Mg2CdSe3 (C2/c, No. 15), calculated at 300 K by ML-r²SCAN+rVV10 => frequency at 50% cumulative lattice thermal conductivity 36.7 cm⁻¹
Ga3IrIn2Al3 (P-62m, No. 189) by ML-r2SCAN meta-GGA => reflectivity for light of wavelength 550 nm 68.4 %
ReNBr2 (Imm2) by ML-r2SCAN meta-GGA => zero-point energy 47.3 meV atom⁻¹
cadmium iodide (P6_3mc, No. 186) by ML-r²SCAN+rVV10 and r²SCAN => largest thin-film piezoelectric coefficient e31,f 0.0264 C/m2
Mg3Si9B36N (R3m), at 300 K by ML-r2SCAN meta-GGA => percent of lattice heat conduction due to interband phonon tunneling 22.1
Ca2Ni3AuSn4 (Pmm2, No. 25) by ML-r2SCAN meta-GGA => resistivity–mean free path product along the worst axis 26.3 ×10⁻¹⁶ Ω m²
Co7Ag3Ir13 (I4/mmm, No. 139) by ML-r2SCAN meta-GGA => P(EF) -10 %
Tl5GaS4 (Pmmn, No. 59) by ML-r²SCAN and r²SCAN+rVV10 => normal-incidence reflectivity from ε∞ 0.237